Formula & Space group & Functional & Plasma energy ħω_p [eV] \\
\hline
Yb$_{6}$Co$_{18}$P$_{13}$ & I4/m, tetragonal & ML-r2SCAN & 1.47 \\
LiThCu$_{4}$ & Cmmm, orthorhombic & ML-r2SCAN & 4.41 \\
La$_{3}$AgAl$_{3}$Si$_{2}$ & P$\bar{6}$2m, hexagonal & ML-r2SCAN & 2.68 \\
PdCo$_{4}$Ru & P6/mmm, hexagonal & ML-r2SCAN & 5.22 \\
ZnTiW$_{4}$ & F$\bar{4}$3m, cubic & ML-r2SCAN & 4.28 \\
Sc$_{3}$Si$_{3}$NiAu$_{2}$ & R$\bar{3}$m, rhombohedral & ML-r2SCAN & 2.88 \\
Sr$_{5}$AlFe$_{5}$Co$_{3}$ & I$\bar{4}$, tetragonal & ML-r2SCAN & 1.71 \\
HoScPoO$_{2}$ & P$\bar{3}$m1, trigonal & ML-r2SCAN & 2.43 \\
MoRhGa$_{6}$ & P$\bar{6}$m2, hexagonal & ML-r2SCAN & 3.86 \\
Ca2Ag4Al3 & Cmce & ML-r2SCAN & 4.09 \\
Sn2TeSe & R-3m & ML-r2SCAN+rVV10 & 1.12 \\
MnP-type CoP & - & ML-r2SCAN & 3.54 \\
Sc2PtGa & P63/mmc & ML-r2SCAN & 3.63 \\
Cu2NiSi & P4/nmm & ML-r2SCAN & 6.32 \\
PuMo$_{2}$ & Fd$\bar{3}$m, cubic & ML-r2SCAN & 3.77 \\
HoSc & Pm$\bar{3}$m, cubic & ML-r2SCAN & 3.43 \\